Task: estimate the ML-HSE06 result for In2SiSe4 in I222.
Answer: estimated energy band gap 1.67 eV

Q: What does ML-HSE06 give for K2BeCdGe2P5 in P2_1/c?
A: The estimated energy band gap is 1.63 eV.

Task: estimate the ML-DD-r2SCANH with spin-orbit coupling result for BaCaO2 in P4/mmm.
Answer: estimated energy band gap 4.47 eV

Q: What does ML-HSE06 give for CaNi(SO4)2 in C2/m?
A: The estimated energy band gap is 5.64 eV.